Surrogate-model predictions

estimated HSE gives Ba on Zr's site next to Mg on Zr's site in monoclinic ZrO2 (space group P21/c) an E_b (positive if bound) for (Ba_Zr–Mg_Zr)⁻⁴ from Ba_Zr⁻² + Mg_Zr⁻² of -0.26 eV.

ML-estimated HSE gives the silicon–cobalt complex (Si_Hf–Coᵢ) in baddeleyite-type HfO₂ an E_b (positive if bound) for (Si_Hf–Coᵢ)⁺² from Si_Hf⁰ + Coᵢ⁺² of 1.09 eV.

ML-r²SCAN gives Siᵢ diffusion in monoclinic Al₂O₃ (space group C2/m) (θ-phase, q=-2) a migration barrier of 0.92 eV.

ML-HSE gives the gallium–scandium complex (Ga_C–Sc_C) in 4H-SiC an E_b (positive if bound) for (Ga_C–Sc_C)⁺¹ from Ga_C⁰ + Sc_C⁺¹ of 1.28 eV.

ML-estimated HSE predicts that interstitial Co next to interstitial F in wurtzite GaN (space group P63mc) (remark: shallow levels aren't counted) has a donor level (+1/0) above E_v of 1.88 eV.

surrogate HSE gives the scandium–tin complex (Sc_Si–Sn_Si) in α-quartz SiO₂ an E_b (positive if bound) for (Sc_Si–Sn_Si)⁻² from Sc_Si⁻¹ + Sn_Si⁻¹ of -1.07 eV.

ML-HSE gives the carbon–selenium complex (C_O–Se_O) in cubic Y₂O₃ (remark: shallow levels aren't counted) a double acceptor level (−1/−2) above E_v of 4 eV.

ML-predicted r²SCAN gives Ruᵢ diffusion in hexagonal BN (space group P6₃/mmc) (hexagonal, q=+1) a migration barrier of 0.44 eV.

estimated HSE gives the tungsten–carbon complex (W_Hf–Cᵢ) in monoclinic HfZrO₄ (space group Pc) (ordered alloy phase) (remark: shallow levels aren't counted) a triple acceptor level (−2/−3) above E_v of 4.94 eV.

ML-predicted HSE gives the cadmium–manganese complex (Cd_Mg–Mn_Mg) in B1 MgO an E_b (positive if bound) for (Cd_Mg–Mn_Mg)⁻¹ from Cd_Mg⁰ + Mn_Mg⁻¹ of 0.23 eV.

ML-r²SCAN predicts that Feᵢ diffusion in cubic Si (space group Fd-3m) (diamond-cubic, q=+2) has a migration barrier of 0.68 eV.

ML-HSE predicts that the rhenium–silicon complex (Re_In–Si_In) in bixbyite In₂O₃ (remark: shallow levels aren't counted) has a triple donor level (+3/+2) above E_v of 2.15 eV.